{"formula": "Sn4P3H", "sg": "R-3m", "xc": "ML-r2SCAN+rVV10", "ΔHf [eV atom⁻¹]": 0.0}
{"formula": "a-(BaO)0.684(Al2O3)0.316", "xc": "ML-r2SCAN+rVV10", "remark": "a learned potential made the glass", "gravimetric density [g/cm3]": 4.5}